| formula | symmetry | system | method | heat of solution ΔH_sol from the pure element [eV] |
|---|---|---|---|---|
| hexagonal Al | P6_3/mmc | dilute In impurity | ML-r2SCAN | 0.86 |